MgZn3Sn4O12 (Im-3) by ML-DFT (r2SCAN) => predicted minimum direct band gap with spin-orbit coupling 2.01 eV
Li4UO5 (I4/m), H interstitial (H_i) by ML-DD-RSH-CAM (remark: further charges may be stable) => (0/1+) CTL below the CBM 2.02 eV
K5NbO5 (C2/c) by ML-DFT (r2SCAN) => below-bandgap Fresnel reflectance 0.0612
Tl2MoO6 (P-3c1) by ML-DFT (r2SCAN) => modulus of elasticity 103 GPa
Sb4Se5S (P-1), at a temperature of 300 K by ML-r2SCAN+rVV10 => percentage contribution of tunneling to thermal conductivity 22.6
YTa6Zn11Ni2 (Cc) by ML-DFT (r2SCAN) => unscreened free-carrier plasma energy ħω_p 2.38 eV
Gd2CoRu (P4/mmm) by ML-DFT (r2SCAN) => N(EF) 0.472 per eV per atom
Sc8As3TeS4 (R-3m) by ML-DFT (r2SCAN) => minimum plasma frequency 3.20 eV
Tl3OCl (P63/mmc) by ML-r2SCAN+rVV10 => in-plane (ab) hole effective mass 0.57 m₀
Sc4Cu3Sb4 (Pm) by ML-DFT (r2SCAN) => transport spin polarization Pt 5 %
N–S glass (19 at.% N and 81 at.% S, 2.271 g/cc) by ML-r2SCAN+rVV10 (remark: a learned potential made the glass; the potential biases the coordination) => average coordination number Z 2.5
Y5Sn (Cm) by ML-DFT (r2SCAN) => elastic modulus c44 31.7 GPa